Rough figures, taken from calculations and perturbed at random.

Note on Pt migration by the vacancy mechanism in Mo (Im-3m, bcc, on Mo's site, paired with a vacancy of Mo): top of the highest hop in which the guest moves with approximate r2SCAN is 0.6 eV.
Approximate r2SCAN predicts the binding energy (positive if they attract) (F_O(-1) + H_i(-1) → F_O–H_i(-2)) for the F_O-Hᵢ complex in α-quartz SiO₂ to be -0.2 eV.
Approximate r2SCAN top of the highest hop in which the guest moves for V_In-mediated B_In diffusion in zincblende InP (q=-3): 2.57 eV.
Entry for V_Al-mediated La_Al diffusion in wurtzite AlN (q=-3): approximate r2SCAN upper bound on the migration barrier (in all three dimensions) = about 3.7 eV.
With exchange and correlation described by approximate r²SCAN (Ansatz, on VASP's structure), the shift of the electron barrier for P substituting for Si in plane 3 (site 3, 4 Si neighbors) at the a-Co₀.₅₀Si₀.₅₀/Si interface, sample 2 is -0.5 eV.
In the approximate HSE06 (VASP, unrelaxed, spin orbit: False) description of sample 6 of the contact of amorphous Ti₀.₅₀(Si,Ge)0.50 on Si₀.₅Ge₀.₅ with Ge replaced by Sb at plane 4, site 3 (1 Ge and 3 Si neighbours), the segregation energy from the bulk is about -0.5 eV.
Density functional theory with approximate LDA (VASP, on a learned potential's structure, mesh ang: 32) puts the segregation energy per defect for the Ru (213̄0) grain boundary with O at interstitial site 1 at about -2.28 eV.
Approximate HSE06 puts the transition level above valence band (0/-2) for the La_Zr-Sc_Hf complex in HfZrO₄ (Pc, #7, an ordered alloy) at 0.68 eV.
In this work, the work of separation for P63/m Ba4Ta2O9(10-10) on F-43m BeS(110) at the approximate r²SCAN+rVV10 level is about 0.27 J/m².
Question: For the Ge_Si-V_Si complex in diamond cubic Si (Fd3̄m, #227), what is the binding energy (positive if they attract) (Ge_Si(0) + v_Si(+1) → Ge_Si–v_Si(+1)) in approximate HSE06? Answer: 0.30 eV.
